Estimates, from a fitted model

For each compound: ML-estimated electrical resistivity [μΩ cm]; ML-estimated enthalpy of formation ΔH_f [eV/atom]; ML-estimated bulk modulus [GPa]
Te2Rh2P: 90 -0.46 90
Cr0.4Fe0.6: 100 0.03 180
La0.9Bi2.1InO0.87: 130 -1.16 51
Ti3Si2Ge: 54 -0.75 140
PrNi2B2O: 46 -1.15 170
NbSiBi: 100 -0.35 110
CrFe4B2Au: 110 -0.13 210
TbCo3B: 70 -0.38 160
Sm5SiPb3 (P6_3/mcm, no. 193): 140 -0.75 60
NdSb4Ge2Au: 90 -0.39 68
SrPt2Ga2C: 78 -0.60 130
BaFe2Ga9: 150 -0.28 73
Co0.4Ru0.6: 17 0.06 260
ErPt2P2: 52 -1.04 170
GdNi2Cu2Si: 36 -0.46 120
Tm0.95Lu0.05Fe2Ge2: 260 -0.50 110
LuCe3O: 64 -1.26 56
CePtIn3.5Zn0.5: 41 -0.63 80
PrGa2Rh2Mo: 72 -0.61 150